Surrogate-model predictions

The As_O-O_i pair in HfO2 [Pca21] was studied in ML-HSE06 (remark: shallow levels aren't counted), where its ε(+1/-1) − E_V equals 3.02 eV.

Within estimated HSE06, a complex of Lu on the Ga sublattice and a single N interstitial at nearest-neighbour separation in wurtzite GaN is found to have a binding energy of the +1 complex of 0.08 eV.

Ta at a site normally held by Al and the F-on-O substitution on neighbouring sites in α-Al2O3 [R-3c] was studied in ML-predicted HSE06 (remark: shallow levels aren't counted), where its energy of the -1/-2 transition above the valence band top equals 7.06 eV.

Within surrogate HSE06, the first-neighbour pair formed by Y on the Mo sublattice and Al occupying one Mo site in molybdenite (MoS2) [P63/mmc] is found to have a binding energy for Al_Mo(-1) + Y_Mo(-1) → Al_Mo–Y_Mo(-2) of 0.12 eV.

Within surrogate HSE06, O substituting for C paired with interstitial Li at nearest-neighbour distance in 4H-SiC [P63mc] is found to have a binding energy for E_F pinned at mid-gap of 0.05 eV.

The Ba_Zr-Sb_Zr complex in monoclinic ZrO2 was studied in ML-predicted HSE06 (remark: shallow levels aren't counted), where its transition level above valence band (-1/-3) equals 3.97 eV.

Within ML-estimated HSE06, the Nb_Ti-Ni_i complex in anatase TiO2 [I41/amd] is found to have a binding energy with the Fermi level at the host's own trapped hole's level of -0.23 eV.

A vacant Si site next to a H_i interstitial in alpha-quartz SiO2 was studied in ML-predicted HSE06 (remark: shallow levels aren't counted), where its thermodynamic +1/0 level above the valence band equals 2.2 eV.

Within ML-predicted HSE06, a single Sn atom replacing Ge paired with a single C atom replacing O at nearest-neighbour distance in quartz-type GeO2 (remark: shallow levels aren't counted) is found to have a ε(+3/+2) referenced to the valence band edge of 0.74 eV.

A nearest-neighbor pair of a S_O substitution and C substituting for O in cubic Sc2O3 was studied in estimated HSE06 (remark: shallow levels aren't counted), where its energy of the +6/+4 transition below the conduction band bottom equals 3.4 eV.

A nearest-neighbor pair of O substituting for N and Ge at a B site in bulk hexagonal BN was studied in ML-predicted HSE06, where its complex binding energy, Ge_B(-1) + O_N(+1) → Ge_B–O_N(0) equals 3.04 eV.

Calcium on the gallium site beside boron at an indium site in InGaZnO4 [P2/m] (an ordered alloy) was studied in ML-predicted HSE06 (remark: shallow levels aren't counted), where its transition level above valence band (0/-1) equals 0.97 eV.

Within ML-predicted HSE06, substitutional hafnium on the zirconium sublattice beside a boron atom occupying a hafnium site in HfZrO4 [Pc] (an ordered alloy) is found to have a defect-pair binding energy for B_Hf(0) + Hf_Zr(0) → B_Hf–Hf_Zr(0) of 0.18 eV.

N on O's site next to interstitial N in wurtzite ZnO [P63mc] was studied in surrogate HSE06 (remark: shallow levels aren't counted), where its +1/0 ionization level above the VBM equals 1.39 eV.

Within ML-estimated HSE06, an extra, interstitial copper atom beside a nitrogen atom occupying a silicon site in diamond cubic Si [Fd-3m] is found to have a binding energy when E_F lies at the conduction band's bottom of 1.4 eV.

Within ML-predicted HSE06, Mn on Ga's site next to a vacancy of O in β-Ga2O3 (remark: shallow levels aren't counted) is found to have a +1/-1 level, VBM-referenced of 3.24 eV.

Tungsten in place of one aluminum atom beside a B_Al substitution in wurtzite AlN [P63mc] was studied in estimated HSE06, where its association energy for B_Al(0) + W_Al(+3) → B_Al–W_Al(+3) equals 0.35 eV.

The C-on-O substitution next to one C atom in place of a host In atom in bixbyite In2O3 [Ia-3] was studied in ML-estimated HSE06 (remark: shallow levels aren't counted), where its +3/+2 thermodynamic level below the CBM equals 0.37 eV.